Approximate values from a learned model for known or invented materials.

Calculations on RaThInP3 (Cmcm) with ML-r²SCAN and r²SCAN+rVV10 yield a static dielectric constant of 21.6.
With ML-r²SCAN+rVV10, we obtain for Gd2O3(110) with a Cu3TaS4(110) overlayer (remark: this method failed a lab check) a work of separation of 1.09 J/m².
With ML-r²SCAN on a learned potential's paths, we obtain for Ni migration by the vacancy mechanism in Ba7Fe2Ni24 (P1) (path: the easiest) a migration barrier of 1.31 eV.
With ML-HSE06 + SOC, we obtain for the GaAs1−xSbx (x = 0.875)–InxAl1−xAs (x = 0.875) heterointerface on InP(001) (remark: this method failed a lab check) a hole barrier from the first layer into the second of 0.71 eV.